Estimates, from a fitted model

For each compound: ML-estimated Debye temperature [kelvins]; ML-estimated volume modulus [GPa]; ML-estimated energy of formation [eV/atom]
Ir0.95Pt0.05AlO4 580 258 -1.9
Zn0.8Pt0.2TiNi2Sb2 312 113 -0.48
As2TiS7 (#12) 244 20.6 -0.52
Nb5Ni4P6 467 205 -0.9
NdAsSe 281 80 -1.6
Hf2.56Au0.1Rh5Fe2 (#127) 290 207 -0.69
Pd5Cd2As2 198 124 -0.46
Rb2Re3Se6 149 27.0 -0.67
CaHg2P2 216 57 -0.49
KS2 (Pa-3) 212 16.3 -0.8
Se2InI 147 20.8 -0.46
VErGe 306 99 -0.67
Cs2TiGe3H2O10 340 53 -2.1
CaMg3Mn2P4 389 57 -0.9
Ba2HoBiO6 389 131 -2.7
TbSe3 206 51 -1.3
SrCo2In9 (#191) 214 60 -0.18
Mg3Ag2GeTe4S2 194 43.9 -0.68
Mo5Si1.51P1.49 394 245 -0.45
DyMn2Si2 447 114 -0.59
SrPt2P2 252 130 -0.9
CaGaAs 298 52 -0.79
La3Ga4Si4 385 82 -0.62
YFe4Ni3O12 576 202 -1.8